# Surrogate-model predictions for known or invented materials

formula  theory  smallest cross-interface atomic separation [Å]
cubic TiPtGe(110)/orthorhombic Au2O3(100) interface  ML-r2SCAN+rVV10  1.81
I41md NbP(001) on I-42d CuInS2(101)  ML-r2SCAN+rVV10  2.41
Fm-3m AgBr(111) on P63/mmc WSe2(0001)  ML-r2SCAN+rVV10  2.85
B2 TmTl(111)/hexagonal AlN(0001)A interface  ML-r2SCAN+rVV10  2.19
cubic Si(111)/cubic ZnS(110) interface  ML-r2SCAN+rVV10  2.23
rhombohedral Sb(0001)/tetragonal Sr2TiO4(001) interface  ML-r2SCAN+rVV10  3.41
hexagonal Hf(0001)/trigonal CaCd2As2(10-11) interface  ML-r2SCAN+rVV10  2.71
monoclinic Nb2Se(001)/hexagonal Ti(10-11) interface, lattice match 4  ML-r2SCAN+rVV10  2.53